Rough figures, taken from calculations and perturbed at random.

We consider a complex of a Ga vacancy defect and F on the N site (Vac$_\text{Ga}$–F$_\text{N}$) in GaN, for which the approximate r2SCAN meta-GGA E$_{rel}$ (lowest found at r = 4.54 Å, q = -1, zero at the nearest pair) is 2.20 eV.
For the E$_{rel}$ (lowest found at r = 4.77 Å, q = 0, zero at the nearest pair) for a complex of In on the Hf site and F on the O site (In$_\text{Hf}$–F$_\text{O}$) in monoclinic HfO$_{2}$ (#14), the approximate r2SCAN meta-GGA value is about 0.12 eV.
According to approximate r2SCAN meta-GGA, the E$_{rel}$ (lowest found at r = 3.55 Å, q = 0, zero at the nearest pair) for F on O's site next to Y on Hf's site in HfZrO4 (Pc, an ordered alloy) equals 0.30 eV.
Approximate r2SCAN meta-GGA E$_{rel}$ (lowest found at r = 4.24 Å, q = -3, zero at the nearest pair) for a complex of N on the O site and Ca on the Hf site (N$_\text{O}$–Ca$_\text{Hf}$) in monoclinic HfO$_{2}$ (#14): -0.41 eV.
Our approximate r2SCAN meta-GGA estimate of the E$_{rel}$ (lowest found at r = 4.68 Å, q = -4, zero at the nearest pair) for a vacancy of Zn next to a vacancy of Zn in InGaZnO4 (P2/m, an ordered alloy) (remark: v_Zn–v_Zn(-4) may not be converged; v_Zn–v_Zn can rearrange into a lower defect) is about 0.0 eV.
Approximate r2SCAN meta-GGA puts the E$_{rel}$ (lowest found at r = 5.68 Å, q = +2, zero at the nearest pair) for As on Ge's site next to Bi on Ge's site in diamond-cubic Ge (Fd-3m) at -0.20 eV.
Checked the approximate r2SCAN meta-GGA E$_{rel}$ (lowest found at r = 4.37 Å, q = 0, zero at the nearest pair) for a complex of Hf on the Al site and Ca on the Al site (Hf$_\text{Al}$–Ca$_\text{Al}$) in AlN and got 0.26 eV.
Evaluating the E$_{rel}$ (lowest found at r = 4.52 Å, q = +2, zero at the nearest pair) for a complex of Sb on a lattice site and As on a lattice site (Sb$_\text{Si}$–As$_\text{Si}$) in Si with approximate r2SCAN meta-GGA gives about -0.3 eV.
This section concerns N on O's site next to N on O's site in cubic Y2O3 (Ia-3), whose E$_{rel}$ (lowest found at r = 4.57 Å, q = -2, zero at the nearest pair) in approximate r2SCAN meta-GGA is about -0.31 eV.
